Approximate values from a learned model for real and hypothetical materials (not first-principles results).

Calculations on the ScSb (100) [Fm-3m]/ZnGeN₂ (100) [Pna2₁] interface with ML-r²SCAN+rVV10 (remark: this method failed a lab check) yield a work of separation of 1.5 J/m².
Calculations on the Ru (10-10) [P6₃/mmc]/Sr₃BiN (110) [Pm-3m] interface with ML-r²SCAN+rVV10 (remark: this method failed a lab check) yield a work of separation of 1.7 J/m².
With ML-r²SCAN+rVV10, we obtain for P63/mmc Zr3Al3C5(0001) on Cmcm Ta3N5(110) (remark: this method failed a lab check) a work of separation of 2.5 J/m².
Calculations on the LaCu₂ (0001) [P6/mmm]/BaAgP (10-10) [P6₃/mmc] interface, lattice match 2 with ML-r²SCAN+rVV10 (remark: this method failed a lab check) yield a work of separation of 1.6 J/m².
With ML-r²SCAN+rVV10, we obtain for the SrV₂O₆ (100) [Pnma]/CdBr₂ (0001) [P6₃mc] [4H polytype] interface (remark: this method failed a lab check) a work of separation of 0.1 J/m².
With ML-r²SCAN+rVV10, we obtain for P-4m2 Ga2AsP(112) [zincblende (110)] on P21/c La2SiO5(100) (remark: this method failed a lab check) a work of separation of 0.9 J/m².
Calculations on the CuAl₂ (211) [I4/mcm]/ScAlN₂ (010) [Pmc2₁] [wurtzite (10-10)] interface with ML-r²SCAN+rVV10 (remark: this method failed a lab check) yield a work of separation of 2.2 J/m².
Calculations on the LaMg₃ (100) [Fm-3m]/CuS₂ (100) [Pa-3] interface with ML-r²SCAN+rVV10 (remark: this method failed a lab check) yield a work of separation of 3.6 J/m².
With ML-r²SCAN+rVV10, we obtain for the Ir (111) [Fm-3m]/Cu₂ZnSnS₄ (100) [I-4] interface (remark: this method failed a lab check) a work of separation of 2.3 J/m².
With ML-r²SCAN+rVV10, we obtain for the Co₂Si (100) [Pnma]/Ni (100) [Fm-3m] interface (remark: this method failed a lab check) a work of separation of 4.9 J/m².
Calculations on P63/mmc WS2(0001) on Pmc21 AlInN2(110) [wurtzite (10-10)], fit 2 with ML-r²SCAN+rVV10 (remark: this method failed a lab check) yield a work of separation of 0.5 J/m².
Calculations on the PbTiO₃ (100) [P4mm]/SrZn₂P₂ (10-11) [P-3m1] interface with ML-r²SCAN+rVV10 (remark: this method failed a lab check) yield a work of separation of 1.2 J/m².
Calculations on the Sr₂Si (001) [Pnma]/AlTi₄N₃ (0001) [P6₃/mmc] interface with ML-r²SCAN+rVV10 (remark: this method failed a lab check) yield a work of separation of 2.1 J/m².
Calculations on Fddd Sc2S3(001) on Fm-3m KBr(100), fit 2 with ML-r²SCAN+rVV10 (remark: this method failed a lab check) yield a work of separation of 0.4 J/m².
With ML-r²SCAN+rVV10, we obtain for the Nb (110) [Im-3m]/BaMoO₄ (001) [I4₁/a] interface, lattice match 2 (remark: this method failed a lab check) a work of separation of 1.8 J/m².
With ML-r²SCAN+rVV10, we obtain for the Li (100) [Im-3m]/SrF₂ (110) [Fm-3m] interface (remark: this method failed a lab check) a work of separation of 0.6 J/m².